Estimates for ideal, clean interfaces

{"compound": "I4/mcm Ta2Ni(211) covered by P4/nmm TaMoN(001)", "method": "surrogate r2SCAN+rVV10", "work of separation [J/m²]": 3.03}
{"compound": "I-43d Th3P4(110) covered by Fm-3m Cu(111)", "method": "surrogate r2SCAN+rVV10", "remark": "this method failed a lab check: work of separation", "work of separation [J/m²]": 2.12}
{"compound": "Fm-3m Cu(111) on Fm-3m Ca(100)", "method": "surrogate r2SCAN+rVV10", "work of separation [J/m²]": 2.1}
{"compound": "Im-3 IrAs3(110) covered by I4/mmm Ba2PbO4(110)", "method": "surrogate r2SCAN+rVV10", "work of separation [J/m²]": 1.47}
{"compound": "W(110)/PdSi(011) (MnP structure)", "method": "surrogate r2SCAN+rVV10", "remark": "this method has passed no lab check, and failed one on pairs that react", "work of separation [J/m²]": 3.83}
{"compound": "Fm-3m Ag(111) covered by Pm-3m LaB6(111)", "method": "surrogate r2SCAN+rVV10", "work of separation [J/m²]": 1.62}
{"compound": "Pnma Ca3SiO(110) covered by P6_3/mmc Co(0001)", "method": "surrogate r2SCAN+rVV10", "remark": "this method failed a lab check: work of separation", "work of separation [J/m²]": 1.94}
{"compound": "Pnma ThSe2(100) covered by Fm-3m TiC(100)", "method": "surrogate r2SCAN+rVV10", "remark": "this method failed a lab check: work of separation", "work of separation [J/m²]": 0.43}
{"compound": "Mg(0001)/Al-terminated V2AlC(0001) (211 MAX structure)", "method": "surrogate r2SCAN+rVV10", "remark": "this method has passed no lab check, and failed one on pairs that react", "work of separation [J/m²]": 1.68}
{"compound": "Pna2_1 BiInO3(100) covered by Pm-3m ScAl3(110)", "method": "surrogate r2SCAN+rVV10", "remark": "this method failed a lab check: work of separation", "work of separation [J/m²]": 2.51}
{"compound": "Fm-3m CaS(100) covered by P-3m1 Ni2In3(01-11)", "method": "surrogate r2SCAN+rVV10", "remark": "this method failed a lab check: work of separation", "work of separation [J/m²]": 0.59}
{"compound": "Immm Nb3B4(001) covered by Cmc2_1 MoP2(010)", "method": "surrogate r2SCAN+rVV10", "work of separation [J/m²]": 3.39}
{"compound": "F-43m GaP(110) covered by Pnma Ir2Si(001)", "method": "surrogate r2SCAN+rVV10", "remark": "this method failed a lab check: work of separation", "work of separation [J/m²]": 2.71}
{"compound": "P3_121 GaAsO4(0001) covered by Fm-3m Yb(111)", "method": "surrogate r2SCAN+rVV10", "remark": "this method failed a lab check: work of separation", "work of separation [J/m²]": 3.51}
{"compound": "Pnma ThSe2(101) covered by P4_2/mnm TiO2(100)", "method": "surrogate r2SCAN+rVV10", "work of separation [J/m²]": 0.69}
{"compound": "F-43m CdS(100) covered by Fd-3m Ge(110)", "method": "surrogate r2SCAN+rVV10", "work of separation [J/m²]": 1.42}
{"compound": "F-43m VFeSb(110) covered by Fm-3m PtSn2(111)", "method": "surrogate r2SCAN+rVV10", "remark": "this method failed a lab check: work of separation", "work of separation [J/m²]": 1.91}
{"compound": "Fm-3m Ni(110) covered by Cmce Ga(111)", "method": "surrogate r2SCAN+rVV10", "work of separation [J/m²]": 4.04}
{"compound": "Fm-3m SrCl2(111) on F-43m AlSb(111)B", "method": "surrogate r2SCAN+rVV10", "work of separation [J/m²]": 0.28}
{"compound": "Pnnm CaCl2(010) covered by P4/mmm Sr2Nb5O9(001)", "method": "surrogate r2SCAN+rVV10", "remark": "this method failed a lab check: work of separation", "work of separation [J/m²]": 0.82}
{"compound": "Pm-3n Nb3Au(100) covered by I4/mmm MoSi2(101)", "method": "surrogate r2SCAN+rVV10", "work of separation [J/m²]": 4.26}
{"compound": "P4_2/mnm MgTa2O6(100) covered by P2_12_12_1 KAs(001)", "method": "surrogate r2SCAN+rVV10", "work of separation [J/m²]": 0.6}
{"compound": "Au(111)/SrVO3(110) (cubic perovskite structure)", "method": "surrogate r2SCAN+rVV10", "remark": "this method has passed no lab check, and failed one on pairs that react", "work of separation [J/m²]": 0.79}
{"compound": "Fm-3m Rh(100) covered by Fm-3m PtIn2(110)", "method": "surrogate r2SCAN+rVV10", "work of separation [J/m²]": 3.33}